Estimated by a model fitted to DFT

alpha-Al2O3 (R-3c, no. 167), pair made of La on the Al site and interstitial Li
functional: ML-estimated HSE06
remark: shallow levels aren't counted
(+3/+2) triple donor level above the valence band: 0.08 eV